| formula | symmetry | method | result |
|---|---|---|---|
| monoclinic Sc2Nb4Ta3C3 | C2/c | ML-r²SCAN | Drude plasma frequency 2.76 eV |
| orthorhombic LaPd5Ag4 | Cmmm | ML-r²SCAN | plasma energy ħω_p (r2SCAN) 4.17 eV |
| BaGa2 | Imma | ML-r²SCAN | Drude plasma frequency 2.16 eV |
| tetragonal Y6GaCo3Os6 | P-4m2 | ML-r²SCAN | Drude plasma frequency 2.06 eV |
| monoclinic Cu2Ge2As3P | C2 | ML-r²SCAN | Drude plasma frequency 4.01 eV |
| tetragonal MnRu2Ga3 | P4/mmm | ML-r²SCAN | Drude plasma frequency 4.04 eV |
| tetragonal BaInPt2Bi | I-4m2 | ML-r²SCAN | Drude plasma frequency 4.26 eV |
| tetragonal MnCuZn4 | P4/mmm | ML-r²SCAN | Drude plasma frequency 6.68 eV |
| tetragonal ordered Fe5Ga0.5Al2.5 | I422 | ML-r²SCAN | Drude plasma frequency 3.30 eV |
| hexagonal Bi2Zn | P63/mmc | ML-r²SCAN+rVV10 | Drude plasma frequency 5.98 eV |
| La2ZnSi | Imm2 | ML-r²SCAN+rVV10, from the Fermi surface | ⟨ħω_p⟩ 2.51 eV |
| cubic Ba3Os | Fm-3m | ML-r²SCAN | Drude plasma frequency 2.55 eV |
| orthorhombic LaIn2Cu2RhAu13 | Cmmm | ML-r²SCAN | Drude plasma frequency 4.42 eV |
| tetragonal Li7Mg8In7Si2Ni9 | P4/mmm | ML-r²SCAN | Drude plasma frequency 4.87 eV |
| tetragonal Sc2Ti6Al3CuAg4 | P4/mmm | ML-r²SCAN | plasma energy ħω_p (r2SCAN) 2.43 eV |
| orthorhombic Nb2InNi12Rh | C2221 | ML-r²SCAN | Drude plasma frequency 2.28 eV |